# Learned estimates of DFT results for real and hypothetical materials

With ML-r²SCAN+rVV10, we obtain for Sr2PtSbN [No. 123] an intraband plasma frequency of 4.81 eV.
With ML-r²SCAN, we obtain for a-HfO2 covered by largely disordered NiTa (remark: a learned potential made the glass) an unrelaxed work of separation of 3.52 J/m².
Calculations on Ni2AuGa8 [No. 12] with ML-r²SCAN yield a predicted energy gap of 0.00 eV.
With ML-r²SCAN, we obtain for ScY2Cu3 [No. 71] an enthalpy of formation of -0.21 eV per atom.
With ML-r²SCAN+rVV10, we obtain for melt-quenched amorphous Te-Na-Ag (27 at.% Na and 12 at.% Ag, balance Te) (remark: a learned potential made the glass) a Young's modulus of elasticity of 26.1 GPa.
Calculations on a neutral cadmium vacancy defect in Cd3SiP2O10 [No. 7] (μ_Cd at the Cd-rich limit) with ML-r²SCAN yield a formation enthalpy of 6.07 eV.
With ML-r²SCAN+rVV10, we obtain for melt-quenched amorphous aluminum zinc indium oxide (Al0.47Zn0.31In0.22O1.345) (remark: a learned potential made the glass) a mass density of 4.71 g/cm³.
Calculations on Sc2Pt on BP(110) with ML-r²SCAN yield an interface energy E_int of 0.31 J/m².
With ML-r²SCAN+rVV10 with HSE06 band edges, we obtain for Fm-3m YH2(110) on P63mc AlN(10-10), fit 2 (remark: this method failed a lab check) an n-type Schottky barrier height of 2.03 eV.
With an ML model of a dielectric-dependent hybrid + SOC, we obtain for the β-In0.5Ga1.5O3/β-Al0.5In0.5GaO3 heterojunction on a (001) β-Al1.5In0.5O3 substrate (remark: this method failed a lab check) a conduction band discontinuity ΔEc (positive if higher in the second layer) of 0.31 eV.
With ML-r²SCAN, we obtain for the (221) surface of La12Ir3Rh3Au2 [P4/mmm] a work function of 2.68 eV.
With ML-r²SCAN+rVV10, we obtain for the (001) surface of P4S3Cl2 [Pnma] a surface energy σ of 0.13 J/m².
With ML-r²SCAN+rVV10, we obtain for MgZnHg6Te8 [No. 1] a modulus of rigidity of 14.0 GPa.
With ML-HSE06, we obtain for Ca6Mg4Sb2P3F5 [No. 2] a predicted energy gap of 2.01 eV.
With ML-r²SCAN, we obtain for HfCrGa3CuPd5 [C2/m] a bulk elastic modulus of 155 GPa.
With ML-r²SCAN+rVV10, we obtain for amorphous Ni95Pd5 oxide (remark: a learned potential made the glass) a ΔEf of -1.26 eV per atom.
Calculations on the fcc Pd(111)/orthorhombic RuAs2(010) interface with ML-r²SCAN+rVV10 with HSE06 band edges (remark: this method failed a lab check) yield an n-type Schottky barrier height of 0.04 eV.
Calculations on V2Ge3S17 [No. 62] (at T = 300 K) with ML-r²SCAN+rVV10 yield an isotope-pure lattice thermal conductivity (LTC) of 1.66 W m-1 K-1.
Calculations on the Rh(111)–Ta-terminated TaB2(0001) interface with ML-r²SCAN+rVV10 (remark: this method failed a lab check) yield a separation work of 6.32 J/m².
Calculations on Ag3TaS4 [No. 215] with ML-r²SCAN+rVV10 yield a hole effective mass mp* of 0.88 mₑ.
With ML-r²SCAN+rVV10, we obtain for cubic Xe(100) on top of monoclinic Ba3As14(010) (remark: this method failed a lab check) an ideal work of separation (W_sep) of 0.12 J/m².
With ML-r²SCAN, we obtain for Ba3PO2N2H [No. 176] (remark: without LO-TO splitting) a top zone-centre optical mode of 2164 cm^-1.
With ML-HSE06 on a learned potential's paths, we obtain for selenium vacancy hopping in Ba2ZrSe4 [No. 139] (ion charge: -2, path: the easiest) a migration energy ΔEm of 0.64 eV.
Calculations on melt-quenched amorphous zirconium indium aluminum oxide (Zr0.57In0.26Al0.17O1.785) with ML-r²SCAN+rVV10 (remark: a learned potential made the glass) yield a ΔEf of -3.15 eV per atom.
With ML-r²SCAN+rVV10, we obtain for Rb4PuU2Ta6NbSe2 [No. 2] a predicted energy gap of 0.00 eV.
Calculations on scheelite CaWO4(001) with a fluorite CaF2(110) overlayer with ML-r²SCAN+rVV10 with HSE06 band edges yield a valence band discontinuity ΔEv (positive if higher in the film) of -1.48 eV.
With ML-r²SCAN+rVV10 with HSE06 band edges, we obtain for arsenic on the tellurium site in Zn2TeSe [No. 160] (remark: further charges may be stable) an E(0/-1) - E_VBM of 0.09 eV.
Calculations on the Ag(001)–LiCl(110) interface with ML-r²SCAN+rVV10 with HSE06 band edges yield an n-type Schottky barrier height of 3.73 eV.
With ML-r²SCAN, we obtain for Li2SrPbO4 [No. 121] a hole effective mass mp* of 2.48 mₑ.
With ML-r²SCAN+U, we obtain for CdFe2Mo2O10 [No. 14] a hole effective mass mp* of 8.8 mₑ.
Calculations on Pt9Ag17Si [No. 160] with ML-r²SCAN yield a bulk elastic modulus of 149 GPa.
Calculations on C7H11NO3S [No. 9] with ML-r²SCAN+rVV10 yield a predicted energy gap of 4.83 eV.